Surrogate-model predictions for real and hypothetical materials:

| Compound | Space group | System | Method | E_f [eV] |
|---|---|---|---|---|
| NTi3Zn3 | Fd-3m, cubic | neutral Zn-site vacancy, μ_Zn at the Zn-rich limit | ML-DFT-r2SCAN | 1.97 |
| Ge7La3Pt3Ti2 | P-1, triclinic | neutral Pt-site vacancy, μ_Pt at the Pt-rich limit | ML-DFT-r2SCAN | 2.44 |
| Si2V2Y | I4/mmm, tetragonal | neutral Y-site vacancy, μ_Y at the Y-rich limit | ML-DFT-r2SCAN | 4.96 |
| As3In5Se3 | Pmm2, orthorhombic | neutral Se-site vacancy, μ_Se at the Se-rich limit | ML-DFT-r2SCAN | 1.63 |
| Al5C3N | P63/mmc | neutral Al vacancy, Al-rich | ML-DFT-r2SCAN | 4.49 |
| ordered Hg0.5Zn0.5S | R3m, rhombohedral | neutral Zn-site vacancy, μ_Zn at the Zn-rich limit | ML-r2SCAN+rVV10 | 3.51 |
| B2N3Nd3Ni2 | I4/mmm, tetragonal | neutral N-site vacancy, μ_N at the N-rich limit | ML-DFT-r2SCAN | 2.95 |
| N40PdTi39 | Cm, monoclinic | neutral N-site vacancy, μ_N at the N-rich limit | ML-DFT-r2SCAN | 0.37 |